Predictions of a model fitted to DFT for real and hypothetical materials (not simulated directly).

Ta2HfLaC4(01-18) slab (R3m, no. 160)
functional: an ML model of the study of adsorption in HSE06 (starting from r²SCAN's structures)
HSE06-calculated nitrogen adsorption energy ΔE_N: -0.79 eV

LaYRu4P4 (P4/mmm), (110) surface
functional: ML-DFT (r2SCAN)
meta-GGA (r2SCAN) adsorption energy for *F: -2.07 eV

Ti14Mg3N13(011) slab (F222, no. 22)
functional: ML-RPBE
RPBE adsorption energy of H: -0.85 eV

TlNi2S2 (I4/mmm), (001) surface
functional: an ML model of the study of adsorption in HSE06+D4 (starting from r²SCAN+rVV10's structures)
ΔE_ads(CO) at the HSE06-D4 level: -0.18 eV

Ga7AlAs8 (F-43m), (110) surface
functional: ML-BEEF-vdW, on RPBE's structures
H adsorption energy (BEEF-vdW): 0.61 eV

Mn7B3 (P63mc), (21-30) surface
functional: an ML model of the study of adsorption in HSE06 (starting from r²SCAN's structures)
HSE06-calculated fluorine adsorption energy ΔE_F: -1.52 eV

La3Se4(001) slab (C2/c, no. 15)
functional: ML-RPBE
RPBE adsorption energy of N: -0.26 eV

Ga4Au3P2(010) slab (Pca21, no. 29)
functional: an ML model of the study of adsorption in HSE06 (starting from r²SCAN's structures)
HSE06-calculated hydrogen adsorption energy ΔE_H: -0.21 eV

CdPd5Se(100) slab (P4/mmm, no. 123)
functional: ML-RPBE
RPBE adsorption energy of Cl: -0.65 eV

K2AgSb3O6 (Fm-3m), (110) surface
functional: an ML model of the study of adsorption in HSE06+D4 (starting from r²SCAN+rVV10's structures)
adsorption energy of oxygen from HSE06 with the D4 dispersion correction: 2.20 eV

Ga3Pd4Fe(001) slab (P4/mmm, no. 123)
functional: ML-DFT (r2SCAN)
meta-GGA (r2SCAN) adsorption energy for *O: 0.13 eV

Ag6Y2Ca(10-11) slab (P6/mmm, no. 191)
functional: ML-RPBE
RPBE adsorption energy of N: -0.69 eV

TbGeO3 (R-3), (01-12) surface
functional: an ML model of the study of adsorption in HSE06 (starting from r²SCAN's structures)
E_ads of OH (HSE06): 0.84 eV

CoFeZrSi2(105) slab (I-4m2, no. 119)
functional: ML-RPBE
RPBE adsorption energy of O: -1.44 eV

Mo3Si(100) slab (Pm-3n, no. 223)
functional: an ML model of the study of adsorption in HSE06+D4 (starting from r²SCAN's structures)
adsorption energy of sulfur from HSE06 with the D4 dispersion correction: -2.91 eV

CuMg(110) slab (Pm-3m, no. 221)
functional: ML-RPBE
RPBE adsorption energy of S: -1.68 eV